Values estimated by a neural network for possibly hypothetical materials (not simulated directly).

Compound; Symmetry; Functional; Remark; Highest phonon wavenumber at q = 0 (without LO–TO splitting) [cm-1]
CuTmB5O10; Ibam; ML-r2SCAN; without LO-TO splitting; 1476
Pd3Ta; I4/mmm; ML-r2SCAN; without LO-TO splitting; 200
Ti3PbO7; P21/m; ML-HSE06; without LO-TO splitting; 865
Ti15PdPb16O48; I4mm; ML-r2SCAN; without LO-TO splitting; 842
CrSrTeO6; C2; ML-r²SCAN+U; without LO-TO splitting; 723
FeRbF3; Pm-3m; ML-r²SCAN+U; without LO-TO splitting; 388
LaAlN2; Pnma; ML-r2SCAN; without LO-TO splitting; 776
Sn9Ag4Ga5Sr; Cmmm; ML-r2SCAN; without LO-TO splitting; 189
V4CaK2O12; P3; ML-r2SCAN; without LO-TO splitting; 996
GaLaO3; R3c; ML-r2SCAN; without LO-TO splitting; 710
HgAg2SiO2Se2; C2; ML-r²SCANh; without LO-TO splitting; 915
NbTiAcSrO4N2; P21; ML-HSE06; without LO-TO splitting; 941
GaSmNdLaO6; P222; ML-r2SCAN; without LO-TO splitting; 652
Ni2K2O3; I213; ML-r²SCAN+U; without LO-TO splitting; 703
Cr5As4O16; P-1; ML-r²SCAN+U; without LO-TO splitting; 911
C5H11NO5S; P-43m; ML-r²SCAN+rVV10; without LO-TO splitting; 3267
Ca3O2(TiO3); Cmc21; ML-r²SCAN+rVV10; without LO-TO splitting; 807
Ca4Sc6Ga10Ni3; P2/m; ML-r2SCAN; without LO-TO splitting; 281
ScBiCs2O4; C2; ML-r²SCAN+U; without LO-TO splitting; 683
Ni4NbZr2Sb4; P-1; ML-r2SCAN; without LO-TO splitting; 254
In2Ir4EuB4; I-42m; ML-r2SCAN; without LO-TO splitting; 792
Mg2CdSeS2; P3m1; ML-r²SCAN+rVV10; without LO-TO splitting; 357
ScCuRa2O4; P4/mmm; ML-r2SCAN; without LO-TO splitting; 678
RuZr2Sc; Immm; ML-r2SCAN; without LO-TO splitting; 232
RbP4O6I; P1; ML-r²SCAN+rVV10; without LO-TO splitting; 1134
C11H13NO3; P21; ML-HSE06; without LO-TO splitting; 3250
Ta3Ge; I-4; ML-r2SCAN; without LO-TO splitting; 284
KTiNb2Tl3O9; P-1; ML-r²SCANh; without LO-TO splitting; 888
Yb3Lu2Si9NiPd6; Imma; ML-r2SCAN; without LO-TO splitting; 437
Bi2Cu2O5; Pna21; ML-r2SCAN; without LO-TO splitting; 621
Mg12SbTe10I; Pmm2; ML-r²SCAN+rVV10; without LO-TO splitting; 313
LaSiIO6; P-31c; ML-r2SCAN; without LO-TO splitting; 803